## SrCa3Ge2 in Pmc21, interstitial H, in the growth that favours it most
ML-r2SCAN with HSE06 band edges results
remark: further charges may be stable
formation energy with Fermi level in mid gap: 0.58 eV

## Cu6Zn3Sn3Se4S8 in Cm, Mn in an interstitial position (Mn(i))
an ML model of the study of a defect (r2SCAN, against HSE06's band edges) results
remark: further charges may be stable
defect's formation energy in mid-gap, under the growth that favours it: 1.83 eV

## Ni3TiO5 in P3, Ni-site Fe (FeNi), under the most favorable growth conditions for the defect
ML-r2SCAN with HSE06 band edges results
remark: further charges may be stable
formation energy with Fermi level in mid gap: 0.39 eV

## Cu2SiSeS2 in Imm2, Co on Cu's site, in the growth that favours it most
ML-r2SCAN with HSE06 band edges results
remark: further charges may be stable
formation energy with Fermi level in mid gap: 0.73 eV